an ML model of a dielectric-dependent hybrid+SOC gives β-AlGaO3/β-Al0.5In0.25Ga1.25O3, strained to β-AlIn0.5Ga0.5O3 (010) (remark: this method failed a lab check) a CBM of the second layer relative to the first layer of -0.80 eV.
ML-r2SCAN+rVV10 with HSE06 band edges gives Pt(001) in contact with fluorite-structured BaF2(111) an n-SBH of 4.52 eV.
ML-DFT (r2SCAN) predicts that GaRh3Sr2 (space group R-3m) has a compression modulus of 103 GPa.
ML-r2SCAN+U predicts that Co2Ir4O20Ru6Zn3 (space group P1) has an electron effective mass m* of 6.0 m_e.
ML-DFT (r2SCAN) gives V_Ni^× in Mo4NiTa9 (space group P6_3/mmc) (in the nickel-rich limit) an E_f of 2.66 eV.
ML-r2SCAN+U predicts that Ag2NiO4Si (space group Pc) has an effective hole mass of 5.8 m_e.
ML-DFT (r2SCAN) predicts that BaCa3Mg4 (space group P4/mmm) has a predicted bandgap of 0.00 eV.
ML-r2SCAN+rVV10 gives glassy Hf–Ti–Ga–O (16.9 at.% Hf, 10.4 at.% Ti, 7.3 at.% Ga and 65.5 at.% O) (remark: a learned potential made the glass) a Young's modulus of elasticity of 134 GPa.
ML-DFT (r2SCAN) gives AgAsHf2Pd2 (space group I-42d) a formation energy from the elements of -0.59 eV atom⁻¹.
ML-r2SCAN+D3 gives amorphous Ga24Se76 (remark: a learned potential made the glass) a predicted electronic gap not counting tail states of 1.33 eV.
ML-DFT (r2SCAN) gives a-HfO2 with a crystalline HfN overlayer (remark: a learned potential made the glass) a W_sep (unrelaxed) of 2.78 J m⁻².
ML-r2SCAN+rVV10 with HSE06 band edges predicts that cubic ThN(100) on top of hexagonal AlN(0001)B, lattice match 2 (remark: this method failed a lab check) has an n-SBH of 1.69 eV.
ML-r2SCAN+rVV10 gives amorphous N50Ti27La23 oxide (remark: a learned potential made the glass) a density ρ of 4.44 g/cc.
ML-DFT (r2SCAN) predicts that the (100) surface of AlZrAu4 (space group P4/mmm) has a work function Φ of 4.59 eV.
ML-r2SCAN+U+rVV10 gives BiFeGeO5 (space group P21/c) a predicted bandgap of 2.76 eV.
ML-DFT (r2SCAN) gives glassy Ca–Si–Al–O–N (17 at.% Ca, 17.4 at.% Si, 12.7 at.% Al, 16.9 at.% O and 36 at.% N) (remark: a learned potential made the glass) a static relative permittivity ε_r of 11.4.